ML-DFT (r2SCAN) predicts that the (001) surface of CaTi2Bi2O (space group P4/mmm) has a work function φ of 2.9 eV.
ML-DFT (r2SCAN) predicts that MgNi3Al2 (space group P63/mmc) has a K0 of 134 GPa.
ML-DFT (r2SCAN) predicts that La₃Si₃Sn₂Pt₃Pb (space group P2₁/m) has a shear modulus of 41 GPa.
ML-r2SCAN+U predicts that TiSn₃O₈ (space group P6₃mc) has a hole effective mass of 4 m0.
ML-DFT (r2SCAN) predicts that LaAlC glass (atomic ratio La:Al:C = 28:19:53) (remark: a learned potential made the glass) has a formation energy per atom of -0.3 eV/atom.
ML-r2SCAN+rVV10 gives Hf–Ba–Al–O–N glass (33.1 at.% Hf, 4.3 at.% Ba, 2 at.% Al, 34.5 at.% O and 26 at.% N) (remark: a learned potential made the glass) a formation energy per atom of -2.8 eV/atom.
ML-DFT (r2SCAN) gives a solid solution of technetium in aluminum at a temperature of 900 K an intergranular segregation free energy of -0.3 eV.
ML-DFT (r2SCAN) gives SnGaMoGe (space group F4̄3m) a predicted bandgap of 0.0 eV.
ML-r2SCAN+rVV10 predicts that Ca(111) on LaOCl(001) (matlockite structure) (remark: this method failed a lab check) has an ideal work of separation of 0.4 J m⁻².
ML-r2SCAN with HSE06 band edges gives W incorporated on the Ta sublattice (WTa) in alumotantite (aluminium tantalate) (remark: further charges may be stable) a trap level Et − Ev (0/-) of 4.1 eV.
ML-DFT (r2SCAN) predicts that Zr₃CBi (space group Cmcm) has a K0 of 126 GPa.
ML-r2SCAN+U and HSE06 predicts that Mg9Ni6Br2Cl4O12 (space group I4/mcm) has a static dielectric constant ε0 of 9.